| Compound | Theory | Remark | Result |
|---|---|---|---|
| Fm-3m Li2O(111) on R-3m Bi(0001) | ML-r²SCAN+rVV10 | this method failed a lab check | separation work 0.30 J m⁻² |
| Ba₀.₅Pb₀.₅Hf₀.₂₅Ti₀.₇₅O₃/PbSn₀.₂₅Ti₀.₇₅O₃ heterojunction, strained to SrTiO₃ (001) | an ML model of a dielectric-dependent hybrid + spin-orbit coupling | this method failed a lab check | band offset CBM(second layer) − CBM(first layer) 0.09 eV |